| crystal | functional | estimated first layer's gap [eV] |
|---|---|---|
| interface of MgSeTe (Te content 6.25%) with AlAsSb (Sb content 56.25%) (substrate: InP(001)) | ML-HSE06+SOC | 3.1 |
| interface of InGaP (In content 81.25%) with Al$_{0.1875}$Ga$_{0.8125}$As$_{0.6875}$Sb$_{0.3125}$ (substrate: InP(001)) | ML-HSE06+SOC | 1.4 |
| interface of AlGaAs (Al content 75%) with ZnCdSe (Zn content 87.5%) (substrate: Ge(110)) | ML-HSE06+SOC | 1.9 |
| interface of Si with GaAs (substrate: GaAs(001)) | ML-HSE06+SOC | 0.7 |
| In0.1875Al0.0625Ga0.75As/Al0.4375Ga0.5625As on GaAs(001) | ML-HSE06+SOC | 1.1 |
| interface of AlGaAs (Al content 50%) with Si (substrate: Si(001)) | ML-HSE06+SOC | 1.4 |
| InAs/AlAs0.0625Sb0.9375 on GaP(001) | ML-HSE06+SOC | 0.32 |
| interface of In$_{0.9375}$Al$_{0.0625}$As$_{0.875}$Sb$_{0.125}$ with AlGaP (Al content 87.5%) (substrate: Sn(001)) | ML-HSE06+SOC | 0.13 |
| interface of GaPSb (Sb content 43.75%) with InAlAs (In content 6.25%) (substrate: GaAs(001)) | ML-HSE06+SOC | 1.3 |
| interface of AlGaSb (Al content 6.25%) with CdS (substrate: InP(001)) | ML-HSE06+SOC | 0.7 |
| interface of Al$_{0.9375}$Ga$_{0.0625}$As$_{0.4375}$Sb$_{0.5625}$ with MgS (substrate: AlAs$_{0.25}$Sb$_{0.75}$(001)) | ML-HSE06+SOC | 1.5 |
| Ga0.8125Al0.1875Sb0.5625P0.4375/Al0.8125Ga0.1875As0.8125Sb0.1875 on GaP(001) | ML-HSE06+SOC | 0.8 |
| interface of In$_{0.625}$Al$_{0.375}$As$_{0.5}$P$_{0.5}$ with InAlAs (In content 68.75%) (substrate: InP(110)) | ML-HSE06+SOC | 1.5 |
| In0.5Ga0.5P/Al0.125Ga0.875As0.8125Sb0.1875 on GaAs(001) | ML-HSE06+SOC | 2.0 |
| interface of GaSb with Al$_{0.375}$Ga$_{0.625}$As$_{0.125}$Sb$_{0.875}$ (substrate: In$_{0.625}$Al$_{0.375}$As(001)) | ML-HSE06+SOC | 0.7 |
| Al0.3125Ga0.6875P/In0.125Ga0.875P on GaP(001) | ML-HSE06+SOC | 2.2 |